| Compound | Functional | Remark | Hole barrier from the first layer into the second [eV] |
|---|---|---|---|
| In0.75Al0.25As/MgS0.3125Se0.6875 heterostructure grown on InP(110) | ML-HSE06 + spin-orbit coupling | this method failed a lab check | 2.0 |
| AlAs0.3125P0.6875/In0.75Al0.25P heterostructure grown on In0.553Ga0.447As(110) | ML-HSE06 + spin-orbit coupling | this method failed a lab check | 0.0 |
| In0.1875Al0.8125As0.6875P0.3125/In0.4375Al0.5Ga0.0625P heterostructure grown on In0.1875Al0.8125As(110) | ML-HSE06 + spin-orbit coupling | this method failed a lab check | 0.2 |
| In0.125Al0.875As0.375P0.625/Hg0.375Mg0.625S0.8125Te0.1875 heterostructure grown on GaAs(001) | ML-HSE06 + spin-orbit coupling | this method failed a lab check | 0.3 |
| In0.0625Ga0.9375As0.5625Sb0.4375/GaAs0.875Sb0.125 heterostructure grown on InP0.75Sb0.25(110) | ML-HSE06 + spin-orbit coupling | this method failed a lab check | 0.1 |
| InAs0.25P0.75/In0.25Al0.625Ga0.125As0.3125Sb0.6875 heterostructure grown on InP(001) | ML-HSE06 + spin-orbit coupling | this method failed a lab check | -0.7 |
| Si0.8125Ge0.1875/Al0.1875Ga0.8125As0.625P0.375 heterostructure grown on Si0.75Ge0.25(001) | ML-HSE06 + spin-orbit coupling | this method failed a lab check | 0.0 |
| Si0.75Ge0.25/Si heterostructure grown on Ge(110) | ML-HSE06 + spin-orbit coupling | this method failed a lab check | 0.1 |
| AlAs0.6875P0.3125/MgS0.9375Se0.0625 heterostructure grown on GaAs(001) | ML-HSE06 + spin-orbit coupling | this method failed a lab check | 2.0 |
| InAs0.9375Sb0.0625/In0.25Al0.3125Ga0.4375Sb heterostructure grown on GaSb(001) | ML-HSE06 + spin-orbit coupling | this method failed a lab check | -0.5 |
| Al0.1875Ga0.8125N/In0.125Al0.375Ga0.5N heterostructure grown on GaN(0001) | ML-HSE06 + spin-orbit coupling | this method failed a lab check | 0.0 |
| Al0.8125Ga0.1875P/In0.75Al0.25P heterostructure grown on GaP(110) | ML-HSE06 + spin-orbit coupling | this method failed a lab check | -0.7 |
| Si0.78125Ge0.21875/Si0.28125Ge0.71875 heterostructure grown on Si0.3125Ge0.6875(001) | ML-HSE06 + spin-orbit coupling | this method failed a lab check | -0.3 |
| In0.8125Al0.1875As0.625P0.375/AlAs0.5625Sb0.4375 heterostructure grown on InP(001) | ML-HSE06 + spin-orbit coupling | this method failed a lab check | -0.2 |
| In0.25Ga0.75N/Al0.3125Ga0.6875N on ZnO(0001) | ML-HSE06 + spin-orbit coupling | this method failed a lab check | 0.4 |
| AlSb/In0.4375Ga0.5625Sb heterostructure grown on InP0.6875Sb0.3125(001) | ML-HSE06 + spin-orbit coupling | this method failed a lab check | -0.6 |
| GaP0.375Sb0.625/Al0.0625Ga0.9375As0.4375P0.5625 heterostructure grown on In0.0625Ga0.9375P(001) | ML-HSE06 + spin-orbit coupling | this method failed a lab check | 1.1 |
| In0.1875Ga0.8125Sb/Si heterostructure grown on InAs(001) | ML-HSE06 + spin-orbit coupling | this method failed a lab check | 0.4 |
| In0.875Ga0.125As/In0.25Al0.75As heterostructure grown on GaSb(110) | ML-HSE06 + spin-orbit coupling | this method failed a lab check | 0.2 |
| GaSb/In0.9375Ga0.0625P on InSb(110) | ML-HSE06 + spin-orbit coupling | this method failed a lab check | 0.6 |
| In0.25Ga0.75P/GaP heterostructure grown on AlP0.75Sb0.25(001) | ML-HSE06 + spin-orbit coupling | this method failed a lab check | -0.1 |
| Si0.96875Ge0.03125/Al0.8125Ga0.1875As0.9375P0.0625 heterostructure grown on Ge(110) | ML-HSE06 + spin-orbit coupling | this method failed a lab check | 0.4 |
| In0.3125Ga0.6875As0.3125Sb0.6875/Si on AlP0.25Sb0.75(001) | ML-HSE06 + spin-orbit coupling | this method failed a lab check | 0.4 |
| In0.1875Ga0.8125N/ZnO heterostructure grown on ZnO(0001) | ML-HSE06 + spin-orbit coupling | this method failed a lab check | 0.1 |
| In0.1875Ga0.8125As0.5Sb0.5/In0.25Al0.75As heterostructure grown on InP(110) | ML-HSE06 + spin-orbit coupling | this method failed a lab check | 0.8 |
| In0.1875Al0.25Ga0.5625As/Al0.625Ga0.375As0.4375Sb0.5625 heterostructure grown on In0.8125Al0.1875P(001) | ML-HSE06 + spin-orbit coupling | this method failed a lab check | -0.4 |
| MgS0.1875Se0.8125/InP heterostructure grown on InP(001) | ML-HSE06 + spin-orbit coupling | this method failed a lab check | -1.4 |
| GaAs0.5625Sb0.4375/Ge heterostructure grown on Ge(110) | ML-HSE06 + spin-orbit coupling | this method failed a lab check | 0.0 |
| Si0.125Ge0.875/Al0.9375Ga0.0625As0.9375Sb0.0625 heterostructure grown on InP(001) | ML-HSE06 + spin-orbit coupling | this method failed a lab check | 0.9 |
| In0.3125Al0.6875As0.625P0.375/Al0.25Ga0.75As heterostructure grown on Si(001) | ML-HSE06 + spin-orbit coupling | this method failed a lab check | -0.3 |
| In0.75Ga0.25As0.5P0.5/Al0.5625Ga0.4375As heterostructure grown on InP(001) | ML-HSE06 + spin-orbit coupling | this method failed a lab check | -0.1 |
| Al0.9375Ga0.0625As/CdS heterostructure grown on GaAs(001) | ML-HSE06 + spin-orbit coupling | this method failed a lab check | 1.0 |